Machine-learning estimates, not calculations

Task: estimate the ML-predicted r²SCAN+rVV10 result for VB<sub>2</sub> (10-12)/TiTc (110).
Answer: work of separation per unit area 4.72 J/m2

Task: estimate the ML-predicted r²SCAN+rVV10 result for MoP (0001)/ScPt (111).
Answer: work of separation per unit area 3.5 J/m2

Task: estimate the ML-predicted r²SCAN+rVV10 result for AlB2-type YSi<sub>2</sub> (10-10)/La<sub>2</sub>O<sub>2</sub>S (0001) (remark: this method failed a lab check: work of separation).
Answer: work of separation per unit area 0.83 J/m2

Task: estimate the ML-predicted r²SCAN+rVV10 result for NaRhO<sub>2</sub> (0001)/NdGaO<sub>3</sub> (110).
Answer: work of separation per unit area 1.4 J/m2

Q: What does ML-predicted r²SCAN+rVV10 give for SrRuO<sub>3</sub> (010)/CeO<sub>2</sub> (110) (remark: this method failed a lab check: work of separation)?
A: The work of separation per unit area is 1.73 J/m2.

Q: What does ML-predicted r²SCAN+rVV10 give for TaB<sub>2</sub> (10-11)/CoCr<sub>2</sub>O<sub>4</sub> (110) (remark: this method failed a lab check: work of separation)?
A: The work of separation per unit area is 1.84 J/m2.

Q: What does ML-predicted r²SCAN+rVV10 give for MgCl<sub>2</sub> (0001)/6H SiC (0001)A?
A: The work of separation per unit area is 0.24 J/m2.

Task: estimate the ML-predicted r²SCAN+rVV10 result for Ir<sub>3</sub>Si<sub>4</sub> (100)/TiAl (101).
Answer: work of separation per unit area 3.49 J/m2

Task: estimate the ML-predicted r²SCAN+rVV10 result for P4/nmm TmOI(001) on R-3m RbYS2(11-20).
Answer: work of separation per unit area 0.27 J/m2

Q: What does ML-predicted r²SCAN+rVV10 give for Ta (110)/KI (100) (remark: this method failed a lab check: work of separation)?
A: The work of separation per unit area is 0.42 J/m2.

Q: What does ML-predicted r²SCAN+rVV10 give for Bi (0001)/PbF<sub>2</sub> (110) (fluorite type) (remark: this method failed a lab check: a work of adhesion's change between two substrates)?
A: The interface separation energy is 0.24 J/m2.

Q: What does ML-predicted r²SCAN+rVV10 give for P-3m1 CaZn2P2(0001) on Fm-3m ThO2(111)?
A: The work of separation per unit area is 1.49 J/m2.

Task: estimate the ML-predicted r²SCAN+rVV10 result for HgPo (100)/Ni<sub>3</sub>Si (100).
Answer: work of separation per unit area 2.74 J/m2

Task: estimate the ML-predicted r²SCAN+rVV10 result for MoC (10-10)/NbAs (001).
Answer: work of separation per unit area 5.15 J/m2

Q: What does ML-predicted r²SCAN+rVV10 give for AlTi<sub>4</sub>N<sub>3</sub> (0001)/SnSe (100) (Pnma) (remark: this method failed a lab check: work of separation)?
A: The work of separation per unit area is 2.76 J/m2.

Q: What does ML-predicted r²SCAN+rVV10 give for Ru (10-11)/CaAg (001)?
A: The work of separation per unit area is 2.81 J/m2.

Task: estimate the ML-predicted r²SCAN+rVV10 result for RuO<sub>2</sub> (100)/CoAl (110).
Answer: work of separation per unit area 3.26 J/m2

Task: estimate the ML-predicted r²SCAN+rVV10 result for MnPd (001)/PrHg (111).
Answer: work of separation per unit area 2.74 J/m2

Task: estimate the ML-predicted r²SCAN+rVV10 result for hexagonal NbN (10-10)/BaHfN<sub>2</sub> (001) (remark: this method failed a lab check: work of separation).
Answer: work of separation per unit area 1.14 J/m2

Task: estimate the ML-predicted r²SCAN+rVV10 result for Pt<sub>2</sub>Ge<sub>3</sub> (100)/ThNi<sub>2</sub> (10-11).
Answer: work of separation per unit area 2.87 J/m2

Q: What does ML-predicted r²SCAN+rVV10 give for RbCl (110)/cubic GaN (110)?
A: The work of separation per unit area is 0.7 J/m2.

Task: estimate the ML-predicted r²SCAN+rVV10 result for AlB2-type YSi<sub>2</sub> (10-10)/Cu<sub>2</sub>CdSiS<sub>4</sub> (010) (remark: this method failed a lab check: work of separation).
Answer: work of separation per unit area 0.71 J/m2

Task: estimate the ML-predicted r²SCAN+rVV10 result for Cu<sub>3</sub>Sn (001)/Ba<sub>2</sub>SnO<sub>4</sub> (001) (remark: this method failed a lab check: work of separation).
Answer: work of separation per unit area 0.9 J/m2

Task: estimate the ML-predicted r²SCAN+rVV10 result for TiNb<sub>3</sub>O<sub>6</sub> (10-11)/CuInO<sub>2</sub> (11-20).
Answer: work of separation per unit area 1.3 J/m2

Q: What does ML-predicted r²SCAN+rVV10 give for InGaO<sub>3</sub> (0001)/TlErS<sub>2</sub> (0001)?
A: The work of separation per unit area is 0.26 J/m2.

Q: What does ML-predicted r²SCAN+rVV10 give for Cr (110)/LiF (110) (rock salt type) (remark: this method failed a lab check: a work of adhesion's change between two substrates)?
A: The interface separation energy is 0.93 J/m2.

Q: What does ML-predicted r²SCAN+rVV10 give for Ni<sub>3</sub>Si (100)/AlInAs<sub>2</sub> (100) [zincblende (110)] (remark: this method failed a lab check: work of separation)?
A: The work of separation per unit area is 3.15 J/m2.

Q: What does ML-predicted r²SCAN+rVV10 give for YZn (110)/TiAlN<sub>2</sub> (110) [rock salt (100)]?
A: The work of separation per unit area is 1.59 J/m2.

Task: estimate the ML-predicted r²SCAN+rVV10 result for FeBO<sub>3</sub> (10-14)/Ba<sub>2</sub>HfS<sub>4</sub> (001).
Answer: work of separation per unit area 0.6 J/m2

Q: What does ML-predicted r²SCAN+rVV10 give for KAs (001)/SnSe<sub>2</sub> (0001)?
A: The work of separation per unit area is 0.59 J/m2.

Q: What does ML-predicted r²SCAN+rVV10 give for KErTe<sub>2</sub> (10-14)/hexagonal BN (0001)?
A: The work of separation per unit area is 0.28 J/m2.

Q: What does ML-predicted r²SCAN+rVV10 give for Pm-3n V3Ge(100) on P41212 Ti5Si4(101)?
A: The work of separation per unit area is 3.92 J/m2.